Estimated by a model fitted to DFT

Task: estimate the ML-HSE06 result for germanium migration by the interstitial mechanism in CaF2 (space group Fm-3m) (fluorite-type, charge 0).
Answer: diffusion barrier 0.72 eV

Task: estimate the ML-r2SCAN result for Zr migration by the vacancy mechanism in ZnS (space group F-43m) (zinc-blende, on Zn's site, paired with a vacancy of Zn, charge 0).
Answer: migration barrier 1.68 eV

Q: What does ML-predicted r2SCAN give for migration of interstitial Mn in YOF (space group R-3m) (rhombohedral, charge 0)?
A: The kinetic barrier to long-range diffusion is 1.71 eV.

Task: estimate the ML-estimated r2SCAN result for N interstitial with charge +2 in GeO2 (rutile).
Answer: migration barrier 1.08 eV

Q: What does ML-r2SCAN give for W substituting Sc and migrating via a Sc vacancy with charge 0 in Sc2O3 (bixbyite)?
A: The energy barrier for diffusion (excluding formation) is 3.35 eV.

Task: estimate the surrogate r2SCAN result for O_C + V_C complex [0] in SiC (3C).
Answer: kinetic barrier to long-range diffusion 4.02 eV

Task: estimate the ML-estimated r2SCAN result for Ta_B–V_B pair, q = +2 in zinc-blende BAs.
Answer: migration barrier 3.85 eV

Q: What does surrogate r2SCAN give for Cr_int in charge state +3 in SnO (tetragonal)?
A: The rate-limiting migration barrier is 1.06 eV.

Q: What does estimated r2SCAN give for the P_Rh-V_Rh pair in Rh (space group Fm-3m) (fcc)?
A: The migration barrier is 1.19 eV.

Q: What does ML-r2SCAN give for As migration by the interstitial mechanism in HfSiO4 (space group I41/amd) (zircon-type, charge +5)?
A: The long-range migration barrier is 1.52 eV.

Task: estimate the ML-estimated HSE06 result for interstitial iron diffusion in SiO2 (space group P3221) (α-quartz, charge +3).
Answer: migration energy 0.24 eV

Task: estimate the ML-predicted r2SCAN result for interstitial Te in charge state +2 in SrTiO3 (space group I4/mcm) (tetragonal).
Answer: migration barrier 1.22 eV